{"compound": "HfIn2Zr9", "space_group": "Pmmm", "system": "one zirconium and one hafnium atom with their lattice sites swapped, charge: 0", "method": "ML-r²SCAN", "total energy change on exchanging the positions of two nearby atoms [eV]": 0.0}
{"compound": "AsGePZn", "space_group": "Cc", "method": "ML-r²SCAN", "remark": "without LO-TO splitting", "top zone-centre optical mode [1/cm]": 373}
{"compound": "I-42d CuAlS2(110) on Pnma Sb2S3(100)", "method": "ML-r²SCAN+rVV10", "remark": "this method failed a lab check", "separation work [J/m^2]": 0.3}
{"compound": "amorphous Sc64La27As9 oxide", "method": "an ML model of a learned potential", "specific mass [g/cm³]": 4.7}
{"compound": "AgMg(110) on CaZrO3(001) (orthorhombic perovskite structure)", "method": "ML-r²SCAN+rVV10", "remark": "this method failed a lab check", "ideal work of separation (W_sep) [J/m^2]": 1.1}
{"compound": "C2GaZr4 (10-12)", "space_group": "P63/mmc", "method": "ML-r²SCAN", "E_vac − EF [eV]": 3.4}
{"compound": "SrAc2O4", "space_group": "I-42d", "method": "ML-r²SCAN", "modulus of elasticity in shear [GPa]": 45}
{"compound": "Ru(0001) on Ca-ended CaZrO3(010) (orthorhombic perovskite structure)", "method": "ML-r²SCAN+rVV10 with HSE06 band edges", "Schottky barrier to the conduction band [eV]": 2.1}
{"compound": "As2O7SrTl2", "space_group": "R-3m", "method": "ML-HSE", "total (electronic + ionic) dielectric constant": 17}
{"compound": "SrSc3GaMoO8", "space_group": "P-3m1", "method": "ML-r²SCAN", "estimated band gap [eV]": 0.5}
{"compound": "As in Cu at 850 K", "method": "ML-r²SCAN", "GB segregation free energy [eV]": -0.6}
{"compound": "interface of In0.5625Al0.4375As0.6875Sb0.3125 with GeSn (Sn fraction 0.03125) grown on InP(110)", "method": "ML-HSE06 + SOC", "remark": "this method failed a lab check", "band offset CBM(second layer) − CBM(first layer) [eV]": -0.6}
{"compound": "Sb", "space_group": "I4/mmm", "system": "dilute Si impurity", "method": "ML-r²SCAN", "heat of solution with respect to the pure elemental solute [eV]": 0.8}
{"compound": "SSiTh2 (112)", "space_group": "I41/amd", "method": "ML-r²SCAN", "γ_surf [J/m^2]": 1.0}
{"compound": "AuPd6Sb", "space_group": "Fm-3m", "method": "ML-r²SCAN", "plasma frequency [eV]": 3.6}
{"compound": "TaNi3 deposited on cadmium sulfide (000-1)", "method": "ML-r²SCAN", "interfacial energy per unit area (γ_int) [J/m^2]": 0.9}
{"compound": "magnesium bromide (0001)/HfPdSn(110)", "method": "ML-r²SCAN+rVV10", "remark": "this method failed a lab check", "separation work [J/m^2]": 0.3}
{"compound": "O4SnTa", "space_group": "P2/c", "system": "native tantalum interstitial", "method": "ML-HSE", "remark": "further charges may be stable", "(+/0) charge transition level above the VBM [eV]": 2.5}
{"compound": "Cd4MgTe5 (210)", "space_group": "I-4", "method": "ML-r²SCAN", "valence band maximum below the vacuum level [eV]": 5.7}
{"compound": "Ca3Zn5Pt4O16", "space_group": "Cmm2", "method": "ML-r²SCAN", "modulus of elasticity in shear [GPa]": 54}
{"compound": "BaNiPd", "space_group": "P63/mmc", "method": "ML-r²SCAN+rVV10", "modulus of elasticity in shear [GPa]": 23}
{"compound": "Ba10Pd9Se6Ta16Te24 (011)", "space_group": "Immm", "method": "ML-r²SCAN", "E_vac − EF [eV]": 3.9}
{"compound": "GeLi3NaO4", "space_group": "I41/a", "system": "lithium monovacancy", "method": "ML-r²SCAN with HSE06 band edges", "remark": "further charges may be stable", "(0/-) charge transition level above the VBM [eV]": 1.7}
{"compound": "FeGa2Te4", "space_group": "I-4", "method": "ML-HSE", "estimated band gap [eV]": 1.7}
{"compound": "Cs5PaO5", "space_group": "C2", "method": "ML-r²SCAN+rVV10", "estimated band gap [eV]": 2.1}
{"compound": "Al2Ge3Pd7Zr4 (10-10)", "space_group": "P63mc", "method": "ML-r²SCAN", "γ_surf [J/m^2]": 1.8}
{"compound": "Hg2LaCr3S8", "space_group": "R-3m", "method": "ML-HSE", "electronic contribution to the dielectric constant": 8.0}
{"compound": "La2TeO6", "space_group": "I-4", "method": "ML-r²SCAN", "average electron effective mass [m0]": 0.8}
{"compound": "nickel disilicide (110)–single-layer germanium monosulfide interface", "method": "ML-r²SCAN+rVV10 with HSE06 band edges", "remark": "this method failed a lab check", "Schottky barrier to the conduction band [eV]": 1.2}
{"compound": "LiMgO4Pt (001)", "space_group": "Imma", "method": "ML-r²SCAN", "E_vac − EF [eV]": 5.8}
{"compound": "Sb3Au on amorphous HfO2 with 4.5 O/nm² between them", "method": "ML-r²SCAN", "remark": "a learned potential made the glass", "unrelaxed Wad [J/m^2]": 2.1}
{"compound": "Ni4Ta5", "space_group": "Pnma", "method": "ML-r²SCAN", "formation energy from the elements [eV/atom]": -0.2}